{"compound": "Pr2SiO5", "space_group": "P2_1/c, No. 14", "system": "vacant O site", "method": "ML-DD-RSH-CAM", "remark": "further charges may be stable; 4f levels left out", "(-/0) acceptor level above the valence band [eV]": 6.77}
{"compound": "InGa2Te3", "space_group": "C2/m", "system": "Te vacancy", "method": "ML-DD-RSH-CAM", "remark": "further charges may be stable", "(-/0) acceptor level above the valence band [eV]": 1.30}
{"compound": "glassy Si0.74B0.15P0.11O1.98", "method": "ML-r²SCAN+rVV10", "remark": "a learned potential made the glass", "per-atom formation energy [eV/atom]": -2.83}
{"compound": "Hf4CuInN2 (hafnium copper indium nitride)", "space_group": "P-1, No. 2", "method": "ML-r²SCAN", "predicted E_gap [eV]": 0.00}
{"compound": "glassy Ta0.65Mg0.35O1.98", "method": "ML-r²SCAN+rVV10", "remark": "a learned potential made the glass", "mass density (ρ) [g/cc]": 6.87}
{"compound": "cobalt(10-10)/tin diselenide monolayer contact", "method": "ML-r²SCAN+rVV10 with HSE06 band edges", "remark": "this method failed a lab check", "Schottky barrier to the conduction band [eV]": 0.33}
{"compound": "MgCo4 intermetallic", "space_group": "Fmmm, No. 69", "system": "(0 1 3) facet", "method": "ML-r²SCAN", "electron work function [eV]": 4.16}
{"compound": "Sr12Ni6Sn", "space_group": "P2/m", "system": "(10-1) surface", "method": "ML-r²SCAN", "specific surface energy [J m-2]": 0.45}
{"compound": "BeSe (beryllium selenide)", "space_group": "Pm-3m, No. 221", "system": "(3 1 0) facet, from the bulk band edges", "method": "ML-HSE", "ionization potential (IP) [eV]": 6.11}
{"compound": "MnCu2As", "space_group": "Cmcm", "method": "ML-r²SCAN", "enthalpy of formation [eV/atom]": -0.13}
{"compound": "amorphous La0.8Al0.2O1.5 on 4H-SiC", "method": "ML-r²SCAN with hybrid band edges", "remark": "a learned potential made the glass; this method failed a lab check", "conduction band discontinuity ΔE_c (positive if higher in La0.8Al0.2O1.5) [eV]": 0.51}
{"compound": "amorphous Ta0.8Sn0.2O2.4 on 4H-SiC", "method": "ML-r²SCAN with hybrid band edges", "remark": "a learned potential made the glass; this method failed a lab check", "conduction band discontinuity ΔE_c (positive if higher in Ta0.8Sn0.2O2.4) [eV]": 0.23}
{"compound": "HgBe4Cl10 (mercury beryllium chloride)", "space_group": "P-1, No. 2", "method": "ML-r²SCAN", "clamped-ion permittivity ε_∞ computed with the r2SCAN functional": 2.70}
{"compound": "Rb2Cs2SnBr6", "space_group": "P21/c", "method": "ML-r²SCAN+rVV10", "conduction-band effective mass [m_0]": 1.12}
{"compound": "Sn6PdO8 (tin palladium oxide)", "space_group": "Fm-3m, No. 225", "system": "Sn diffusion via vacancies, ion charge: 2, path: the easiest", "method": "ML-r²SCAN on a learned potential's paths", "migration barrier E_m [eV]": 1.06}
{"compound": "Zr5La3Mg intermetallic", "space_group": "P6_3/mcm, No. 193", "system": "neutral vacant Mg site, at the Mg-rich extreme", "method": "ML-r²SCAN", "defect formation enthalpy ΔH_f [eV]": 1.57}